Estimated by a model fitted to DFT

At the ML-predicted r²SCAN+rVV10 level, Ca2Pt3O8(0001) deposited on Cu2O(111) shows a work of separation of 0.86 J/m².
At the ML-predicted r²SCAN+rVV10 level, Cmc21 WP2(010) on Fm-3m Pb(100) shows a work of separation of 0.96 J/m².
At the ML-predicted r²SCAN+rVV10 level, C-ended Ti3AlC(111) with a Li(110) overlayer (remark: this method has passed no lab check, and failed one on pairs that react) shows a work of separation of 2.39 J/m².
At the ML-predicted r²SCAN+rVV10 level, Cu3Au(111) deposited on BaTiSi3O9(0001) (remark: this method failed a lab check: work of separation) shows a work of separation of 0.98 J/m².
According to ML-predicted r²SCAN+rVV10, baddeleyite-structured HfO2(−111) with a Ba(110) overlayer (remark: this method failed a lab check: a work of adhesion's change between two substrates) has a work of separation of 0.94 J/m².
According to ML-predicted r²SCAN+rVV10, FeNi3(110) deposited on InS(100) (remark: this method failed a lab check: work of separation) has a work of separation of 2.3 J/m².
At the ML-predicted r²SCAN+rVV10 level, Fm-3m LaSb(100) on P-3m1 HfSe2(0001) (remark: this method failed a lab check: work of separation) shows a work of separation of 0.48 J/m².
According to ML-predicted r²SCAN+rVV10, LaInO3(110) deposited on Ba3As2O8(0001) has a work of separation of 0.99 J/m².
At the ML-predicted r²SCAN+rVV10 level, ScSb(100) deposited on TmIn3(100) shows a work of separation of 1.26 J/m².
According to ML-predicted r²SCAN+rVV10, KHoS2(0001) deposited on Ba2ZnN2(101) has a work of separation of 1.06 J/m².
At the ML-predicted r²SCAN+rVV10 level, AgCl(100) deposited on AlP(100) shows a work of separation of 1.32 J/m².
According to ML-predicted r²SCAN+rVV10, Pm-3m AuZn(100) on I4/mmm TiH2(112) has a work of separation of 2.26 J/m².